Machine-learning estimates, not calculations

formula & method & ideal work of separation (W_sep) [J m⁻²] \\
\hline
P63/mmc InGaO3(0001) on Fd-3m ZnGa2O4(111) & ML-estimated r2SCAN+rVV10 & 2.12 \\